crystal	method	Gibbs free energy of grain boundary segregation [eV]
Si in Ni at 500 K	ML-r²SCAN	-0.4